## Ti2Ni2InSb (I-42d)
ML-HSE06 hybrid DFT results
predicted electronic band gap: 0.6 eV

## Cd3MgO4 (P-43m, No. 215)
ML-HSE06 hybrid DFT results
predicted electronic band gap: 1.8 eV

## TaOAs (Pmn2_1, No. 31)
ML-HSE06 hybrid DFT results
predicted electronic band gap: 0.0 eV

## SiSnGe3PbO12 (I-4m2)
ML-HSE06 hybrid DFT results
predicted electronic band gap: 2.4 eV

## SrSb4O11 (P6_322, No. 182)
ML-HSEsol results
predicted electronic band gap: 3.5 eV

## CrBiBPTe6 (R3, No. 146)
ML-HSE06 hybrid DFT results
predicted electronic band gap: 1.0 eV

## K2GeO2Te (Cmcm, No. 63)
ML-HSE06 hybrid DFT results
predicted electronic band gap: 2.8 eV

## PuU2Sr3O6 (C2/m, No. 12)
ML-HSE06 hybrid DFT results
predicted electronic band gap: 0.0 eV